Estimated by a model fitted to DFT

- CoB (110)/Al2TiO5 (010) junction: surrogate r2SCAN+rVV10 (remark: this method failed a lab check: work of separation) work of separation 1.37 J/m²
- LaCd (110)/YPt2 (100) junction: surrogate r2SCAN+rVV10 work of separation 2.64 J/m²
- P63/mmc Zr(0001) on P63mc CdS(10-10): surrogate r2SCAN+rVV10 (remark: this method failed a lab check: work of separation) work of separation 2.32 J/m²
- I4/mcm TiSb2(112) on Pm-3m HfIr3(111): surrogate r2SCAN+rVV10 work of separation 3.48 J/m²
- BaTiF6 (11-20)/AlInP2 (100) [zincblende (110)] junction: surrogate r2SCAN+rVV10 work of separation 0.51 J/m²
- Ti8C5 (0001)/AlN (0001)A junction: surrogate r2SCAN+rVV10 (remark: this method failed a lab check: work of separation) work of separation 4.49 J/m²
- LaRh2 (100)/Cu3TaSe4 (100) junction: surrogate r2SCAN+rVV10 (remark: this method failed a lab check: work of separation) work of separation 1.87 J/m²
- Ta2C (01-11)/BaPd (010) junction: surrogate r2SCAN+rVV10 work of separation 1.36 J/m²
- NdHg (111)/Pa (110) junction: surrogate r2SCAN+rVV10 work of separation 2.62 J/m²
- BiTi8O7 (010)/α-W (100) junction: surrogate r2SCAN+rVV10 work of separation 4.09 J/m²
- PdCoO2 (01-15)/Cs2ZrCl6 (100) junction: surrogate r2SCAN+rVV10 (remark: this method failed a lab check: work of separation) work of separation 0.58 J/m²
- P6/mmm YSi2(11-20) on I222 Ag2BaSnS4(010): surrogate r2SCAN+rVV10 (remark: this method failed a lab check: work of separation) work of separation 0.63 J/m²
- Nb (110)/PbSe (100) junction: surrogate r2SCAN+rVV10 (remark: this method failed a lab check: work of separation) work of separation 2.39 J/m²
- tetragonal MoO2 (101)/Bi2O2Se (112) junction: surrogate r2SCAN+rVV10 (remark: this method failed a lab check: work of separation) work of separation 0.83 J/m²
- Pnma MoGe2(101) on P6/mmm La10Si8O3(10-10): surrogate r2SCAN+rVV10 work of separation 2.63 J/m²
- P-6m2 MoP(10-10) on P21/c TaON(100): surrogate r2SCAN+rVV10 (remark: this method failed a lab check: work of separation) work of separation 1.22 J/m²
- Pt(001) on Sc-ended ScB2(11−21) (aluminium diboride structure): surrogate r2SCAN+rVV10 (remark: this method has passed no lab check, and failed one on pairs that react) work of separation 4.5 J/m²
- Nb2C (011)/Mg (10-11) junction: surrogate r2SCAN+rVV10 work of separation 2.4 J/m²
- La(111) on Li3PO4(110) (lithiophosphate structure): surrogate r2SCAN+rVV10 (remark: this method failed a lab check: a work of adhesion's change between two substrates) work of separation 0.71 J/m²
- Fe(110) on VN(110) (rock salt structure): surrogate r2SCAN+rVV10 (remark: this method has passed no lab check, and failed one on pairs that react) work of separation 4.24 J/m²
- Pd2B (010)/Mg2Si (110) junction: surrogate r2SCAN+rVV10 (remark: this method failed a lab check: work of separation) work of separation 2.67 J/m²
- KZnF3 (110)/Na2Te (110) junction: surrogate r2SCAN+rVV10 work of separation 0.86 J/m²
- P-62m TaN(10-11) on Fm-3m HfB12(100): surrogate r2SCAN+rVV10 work of separation 3.55 J/m²
- SnO2 (100) covered by Cu (001): surrogate r2SCAN+rVV10 (remark: this method failed a lab check: a work of adhesion's change between two substrates) work of separation 1.41 J/m²